{"formula": "NaLiAl2Te4", "sg": "I-4", "xc": "ML-r2SCAN", "remark": "without LO-TO splitting", "highest-frequency Γ mode without LO–TO splitting [1/cm]": 348}
{"formula": "Tc3Se2S4", "sg": "P321", "xc": "ML-r2SCAN+rVV10", "remark": "without LO-TO splitting", "highest-frequency Γ mode without LO–TO splitting [1/cm]": 423}
{"formula": "MgZr2F10", "sg": "C2/c", "xc": "ML-r2SCAN", "remark": "without LO-TO splitting", "highest-frequency Γ mode without LO–TO splitting [1/cm]": 670}
{"formula": "Cs(CH4ON2)Cl·H2O", "sg": "C2", "xc": "ML-r2SCAN+rVV10", "remark": "without LO-TO splitting", "highest-frequency Γ mode without LO–TO splitting [1/cm]": 3680}
{"formula": "Cs2Ni3S4", "sg": "Fmmm", "xc": "ML-r2SCAN", "remark": "without LO-TO splitting", "highest-frequency Γ mode without LO–TO splitting [1/cm]": 370}
{"formula": "SrGe2O5", "sg": "Pnma", "xc": "ML-r2SCAN", "remark": "without LO-TO splitting", "highest-frequency Γ mode without LO–TO splitting [1/cm]": 916}
{"formula": "Sr2PrTaO6", "sg": "P21/c", "xc": "ML-r2SCAN", "remark": "without LO-TO splitting", "highest-frequency Γ mode without LO–TO splitting [1/cm]": 780}
{"formula": "rubidium selenate", "sg": "Pnma", "xc": "ML-r2SCAN", "remark": "without LO-TO splitting", "highest-frequency Γ mode without LO–TO splitting [1/cm]": 891}
{"formula": "Zn3Ge2O7", "sg": "Cmc21", "xc": "ML-r2SCAN", "remark": "without LO-TO splitting", "highest-frequency Γ mode without LO–TO splitting [1/cm]": 745}
{"formula": "SrPbLa8Si6O26", "sg": "P3", "xc": "ML-r2SCAN", "remark": "without LO-TO splitting", "highest-frequency Γ mode without LO–TO splitting [1/cm]": 996}
{"formula": "Sc7TaB24O48", "sg": "P-3m1", "xc": "ML-r2SCAN", "remark": "without LO-TO splitting", "highest-frequency Γ mode without LO–TO splitting [1/cm]": 1528}
{"formula": "CuNiSe3", "sg": "C2/m", "xc": "ML-r2SCAN", "remark": "without LO-TO splitting", "highest-frequency Γ mode without LO–TO splitting [1/cm]": 264}